BaIn2GeAs (I4mm)
functional: ML-DFT (r2SCAN)
predicted band gap: 0.00 eV

VSe(PSe4) (P4/n), Se vacancy, in the growth that favours it most
functional: ML-r2SCAN+rVV10 with HSE06 band edges
remark: further charges may be stable
formation energy with Fermi level in mid gap: 0.94 eV

amorphous Ge12Se78Te10
functional: ML-r2SCAN+rVV10
remark: a learned potential made the glass
formation energy: -0.01 eV/atom

Ba3TbAs3 (Pnma)
functional: ML-r2SCAN+rVV10
hole mass: 1.25 m_e

CaFe2O4-type strontium yttrium oxide, F substituting for O (F_O), in the growth limit that most favours this defect
functional: ML-r2SCAN with HSE06 band edges
remark: further charges may be stable
formation energy with Fermi level in mid gap: -1.03 eV

WSSe monolayer (Se side down)/TiTe₂ interface
functional: ML-r2SCAN+rVV10 with HSE06 band edges
remark: this method failed a lab check
electron barrier: 1.63 eV

C7H15N3Se5 (P21)
functional: ML-r2SCAN+rVV10
predicted band gap: 1.89 eV

Au₂Bi contact to SiGe(100)
functional: ML-r2SCAN with HSE06 band edges
remark: this method failed a lab check
electron barrier: 0.79 eV

Zr₅Si₃ contact to 6H-SiC(0001)
functional: ML-DFT (r2SCAN)
interface energy: 1.83 J/m²

In₀.₁₂₅Al₀.₈₇₅As₀.₅₆₂₅Sb₀.₄₃₇₅/MgSTe (Te content 12.5%) heterojunction, strained to InP (001)
functional: ML-HSE06 with spin–orbit coupling
remark: this method failed a lab check
hole barrier from the first layer into the second: 1.74 eV

MgScCu (Pnma, No. 62)
functional: ML-DFT (r2SCAN)
bulk modulus: 67 GPa

CsLiNpS3 (Cmcm)
functional: ML-r2SCAN and r2SCAN+rVV10
static dielectric constant: 10.5